ML-r²SCAN gives HgIn₂S₄ [#1] (at 300 K) an isotope-pure lattice thermal conductivity (LTC) of 1.14 W/m·K. ML-r²SCAN+rVV10 predicts that BaCoTeO₆ [#154] has an isotopically pure average lattice thermal conductivity at room temperature (r2SCAN, BTE) of 6.8 W/m·K. ML-r²SCAN predicts that CsMgAlP₂ [#14] has an isotopically pure average lattice thermal conductivity at room temperature (r2SCAN, BTE) of 3.7 W/m·K. ML-r²SCAN gives BaRuO₄ [#2] (at 300 K) an isotope-pure lattice thermal conductivity (LTC) of 1.30 W/m·K. ML-r²SCAN gives Na₂Mg₄Si₃Ag₆GeTe₁₆ [#12] an isotopically pure average lattice thermal conductivity at room temperature (r2SCAN, BTE) of 0.35 W/m·K. ML-r²SCAN predicts that LaMgSbO [#129] (at 300 K) has an isotope-pure lattice thermal conductivity (LTC) of 5.2 W/m·K. ML-r²SCAN predicts that BaSrMgWO₆ [#216] (at 300 K) has an isotope-pure lattice thermal conductivity (LTC) of 3.03 W/m·K. ML-r²SCAN gives Na₂BiAsSe₄ [#113] (at 300 K) an isotope-pure lattice thermal conductivity (LTC) of 0.66 W/m·K. ML-r²SCAN gives GaAsO4 [Cmc21] (temperature: 300) an isotopically pure average lattice thermal conductivity at room temperature (r2SCAN, BTE) of 9.5 W/m·K. ML-r²SCAN+U gives Sr2GeNiO6 [P-1] (at 300 K) an isotope-pure lattice thermal conductivity (LTC) of 3.4 W/m·K. ML-r²SCAN gives BaAs2I6 [P-1] (at 300 K) an isotope-pure lattice thermal conductivity (LTC) of 0.300 W/m·K. ML-r²SCAN predicts that Mg₅BeO₆ [#12] (at 300 K) has an isotope-pure lattice thermal conductivity (LTC) of 19.6 W/m·K. ML-r²SCAN predicts that Pb₃PtO₆ [#148] (at 300 K) has an isotope-pure lattice thermal conductivity (LTC) of 2.43 W/m·K. ML-r²SCAN+rVV10 gives Sr4Au2AsP [P2/m] (at 300 K) an isotope-pure lattice thermal conductivity (LTC) of 1.51 W/m·K. ML-r²SCAN gives elpasolite K₂NaCoF₆ (at 300 K) an isotope-pure lattice thermal conductivity (LTC) of 1.97 W/m·K. ML-r²SCAN gives Cu₂MgSnSe₂S₂ [#5] an isotopically pure average lattice thermal conductivity at room temperature (r2SCAN, BTE) of 4.9 W/m·K. ML-r²SCAN gives ordered CaTe₀.₅Se₀.₅ [#122] an isotopically pure average lattice thermal conductivity at room temperature (r2SCAN, BTE) of 2.33 W/m·K. ML-r²SCAN predicts that La₂GaSbO₇ [#20] (at 300 K) has an isotope-pure lattice thermal conductivity (LTC) of 3.4 W/m·K. ML-r²SCAN+rVV10 gives Ag₂MgGeS₄ [#7] (at 300 K) an isotope-pure lattice thermal conductivity (LTC) of 0.55 W/m·K. ML-r²SCAN predicts that K₂LiAsO₄ [#4] (at 300 K) has an isotope-pure lattice thermal conductivity (LTC) of 0.94 W/m·K. ML-r²SCAN gives Ba₆Ca₄Zr₅Ti₅N₂₀ [#15] (at 300 K) an isotope-pure lattice thermal conductivity (LTC) of 2.44 W/m·K. ML-r²SCAN+U predicts that CrInNiBi₄O₁₁ [#8] (at 300 K) has an isotope-pure lattice thermal conductivity (LTC) of 1.84 W/m·K. ML-r²SCAN+rVV10 predicts that ZrTiS6 [Pm] (at 300 K) has an isotope-pure lattice thermal conductivity (LTC) of 7.6 W/m·K. ML-r²SCAN predicts that MgBeSi₂P₄ [#82] has an isotopically pure average lattice thermal conductivity at room temperature (r2SCAN, BTE) of 38 W/m·K. ML-r²SCAN+rVV10 predicts that SbSiSe₃ [#81] (temperature: 300) has an isotopically pure average lattice thermal conductivity at room temperature (r2SCAN, BTE) of 1.27 W/m·K. ML-r²SCAN gives Er₂Bi₄O₈Te [#123] (temperature: 300) an isotopically pure average lattice thermal conductivity at room temperature (r2SCAN, BTE) of 3.3 W/m·K. ML-r²SCAN predicts that SrBiO(AsO₄) [#15] (at 300 K) has an isotope-pure lattice thermal conductivity (LTC) of 2.16 W/m·K. ML-r²SCAN+U predicts that Co3As2O8 [Cmc21] (at 300 K) has an isotope-pure lattice thermal conductivity (LTC) of 5.5 W/m·K. ML-r²SCAN+rVV10 gives Rb₃TlRe₄S₁₀ [#146] (temperature: 300) an isotopically pure average lattice thermal conductivity at room temperature (r2SCAN, BTE) of 0.36 W/m·K. ML-r²SCAN+U predicts that CsAcZnO₃ [#11] (at 300 K) has an isotope-pure lattice thermal conductivity (LTC) of 1.80 W/m·K. ML-r²SCAN gives Na2GeO3 [C2/c] an isotopically pure average lattice thermal conductivity at room temperature (r2SCAN, BTE) of 4.0 W/m·K. ML-r²SCAN+U gives ZnSrFe₄O₈ [#162] (at 300 K) an isotope-pure lattice thermal conductivity (LTC) of 2.65 W/m·K.